Machine-learning estimates, not calculations

bixbyite In2O3 in Ia-3, Be on In's site next to interstitial F by surrogate hybrid DFT (HSE06) (remark: shallow levels aren't counted) => transition level above valence band (0/-1) 1.37 eV
β-silicon nitride, complex of a C-for-N substitution and an As-for-N substitution by ML-predicted hybrid DFT (HSE06) => binding energy (positive if they attract) (As_N(0) + C_N(+1) → As_N–C_N(+1)) 1.38 eV